Estimated by a model fitted to DFT

We ran estimated HSE06 on La on Hf's site next to interstitial N in HfZrO4 (Pc) (an ordered alloy) and found that its energy lowering upon pairing, La_Hf(0) + N_i(+3) → La_Hf–N_i(+3) is 0.84 eV.

When a single Cl interstitial directly beside Hf on the Al sublattice in alpha-Al2O3 is calculated with surrogate HSE06, the binding energy (positive if they attract) (Hf_Al(+1) + Cl_i(-1) → Hf_Al–Cl_i(0)) is 1.5 eV.

When the V_Ga defect directly beside B at a site normally held by Ga in beta-Ga2O3 (C2/m) is calculated with estimated HSE06, the stabilization energy of the pair in B_Ga(0) + v_Ga(-3) → B_Ga–v_Ga(-3) is 0.4 eV.

We ran surrogate HSE06 on a Bi_Si substitution paired with an extra, interstitial C atom in 4H-SiC and found that its equilibrium binding energy at mid-gap is 0.1 eV.

We ran ML-r2SCAN on interstitial Cu, q = -1 in silicon and found that its rate-limiting migration barrier is 0.36 eV.

When a Na atom at an interstitial site next to a Ni interstitial in polar orthorhombic HfO2 is calculated with ML-HSE06 (remark: shallow levels aren't counted), the position of the 0/-1 level above the VBM is 5.12 eV.

We ran ML-HSE06 on a single C interstitial next to Na at a site normally held by Ga in wurtzite GaN and found that its energy released by the reaction Na_Ga(-1) + C_i(+2) → Na_Ga–C_i(+1) is 2.49 eV.

When a complex of Mn in place of one In atom and Na at an In site in bixbyite In2O3 (Ia-3) is calculated with ML-HSE06, the binding energy (positive if they attract) (Fermi level at the conduction band's bottom) is 0.2 eV.

We ran ML-predicted HSE06 on As on N's site next to Ge on Al's site in wurtzite AlN and found that its binding energy (attraction positive) for As_N(+1) + Ge_Al(+1) → As_N–Ge_Al(+2) is -0.27 eV.

When interstitial H next to interstitial Na in alpha-quartz SiO2 is calculated with ML-HSE06, the pair binding energy for a Fermi level at the valence band's top is -1.13 eV.

When the 1NN complex of substitutional Sn on the B site with Zn substituting for B in bulk hexagonal BN is calculated with estimated HSE06, the binding energy when E_F lies at the valence band's top is 0.14 eV.

When Re(In) diffusing via V(In) [-2] in InP (zinc-blende) is calculated with ML-predicted r2SCAN, the hopping barrier for long-range diffusion is 2.04 eV.

We ran surrogate HSE06 on Ge-site In with an adjacent Ge vacancy carrying total charge -5 in GeO2 (rutile) and found that its migration energy is 2.46 eV.